Estimates from a network trained on simulations for known or invented materials.

Crystal  Symmetry  System  Method  Remark  Result
ZrTe2–1L-SnO interface  -  -  ML-r²SCAN+rVV10  -  unrelaxed interfacial cleavage energy 0.2 J/m²
ScAlTeCl4  I-4  -  ML-DFT-r2SCAN  -  electronic contribution to the dielectric constant from r2SCAN 3.4
crystalline HfLu on amorphous ZrO2 with 7 O/nm² between them  -  -  ML-DFT-r2SCAN  a learned potential made the glass  work of separation with slabs frozen at the interface geometry 4.3 J/m²
CuMnO3  P-1  -  ML-PBEsol+U  -  electronic contribution to the dielectric constant 10
IrRhO3  Im-3  -  ML-DFT-HSE06  -  predicted band gap 1.5 eV
CaP(CO3)2  R-3  -  ML-r²SCAN+U  without LO-TO splitting  ω_max(Γ) 1509 cm^-1
amorphous SiO2/HfO2 stack with an oxide layer whose cations are 75% silver and 25% carbon  -  -  ML-DFT-r2SCAN  a learned potential made the glass; this method failed a lab check; the HfO2 is largely crystalline  shift in threshold voltage -0.92 V
La12OCl34  Pm  neutral O vacancy (VO), μ_O at the O-rich limit  ML-DFT-r2SCAN  -  formation energy 6.2 eV
GdTaO4  I41/amd  -  ML-DFT-r2SCAN  -  bulk modulus B0 136 GPa
GaSb/AlAs0.1875Sb0.8125 on GaSb(001)  -  -  ML-HSE06+SOC  this method failed a lab check  conduction-band offset (second layer minus the first layer) 0.3 eV
URu4Co  P4/mmm  (213) surface  ML-DFT-r2SCAN  -  surface energy 2.3 J/m²
Ce4Si3S12  R3c  -  ML-DD-RSH-CAM with spin-orbit coupling  -  predicted band gap 3.8 eV
GaNiTe(010) surface  Cm  -  ML-RPBE  -  RPBE ΔE_ads(*H) -0.1 eV
MgZn2Se3  Cc  interstitial Se, in the growth that favours it most  ML-r²SCAN with HSE06 band edges  further charges may be stable  defect formation energy at mid-gap 2.0 eV
Nb3Sb/ZrO2 stack  -  -  ML-DFT-r2SCAN  a learned potential made the glass; this method failed a lab check  effective workfunction Φ_eff 4.1 eV
Ag(110)–1L-WSSe (Se side down) interface  -  -  ML-r²SCAN+rVV10  -  unrelaxed interfacial cleavage energy 0.7 J/m²
PtCoO2(0001) contact to AlF3(11-20)  -  -  ML-r²SCAN+rVV10 with HSE06 band edges  this method failed a lab check  Ec − EF at the interface 3.9 eV
Ga2S3  Imm2  Cl on S's site  ML-r²SCAN with HSE06 band edges  further charges may be stable  (+/0) charge transition level above the VBM 1.9 eV
AlTaO4  P2/c  interstitial Ta  ML-DFT-HSE06  further charges may be stable  (+/0) charge transition level above the VBM 4.4 eV
Ti3WN6  P2/m  (11-3) surface  ML-DFT-r2SCAN  -  surface energy 1.0 J/m²
AlP–In0.25Al0.75As heterointerface, pseudomorphic on GaP(001)  -  -  ML-HSE06+SOC  this method failed a lab check  valence-band offset (first layer minus the second layer) -1.0 eV
Sr2(O2)Cl2(10-1) surface  C2/m  -  ML-DFT-r2SCAN  -  surface energy 0.2 J/m²
Ba2InWO6  I4/mmm  W vacancy hopping, ion charge: 2, path: the easiest  ML-r²SCAN+U on a learned potential's paths  -  migration barrier Em 3.3 eV
HfNi4Pd  F-43m  -  ML-DFT-r2SCAN  -  plasma frequency 3.3 eV